formula	space group	functional	result
Sr2In6Al	Fm-3m	ML-r²SCAN	real part of the relative permittivity at 633 nm -14.1
orthorhombic Ba2FeLa4Zn2	Pnma	ML-r²SCAN	relative change in magnetic moment per unit volumetric strain, (dM/M)/(dV/V) 1.79
hexagonal Bi2Hf6IrRhZn4	P-62m	ML-r²SCAN	absorptive part of the interband relative permittivity at 1.5 eV 25.4
In0.125Ga0.875P/AlAs on GaAs(001)	-	ML-HSE06 with spin–orbit coupling	estimated band gap of the first layer 1.76 eV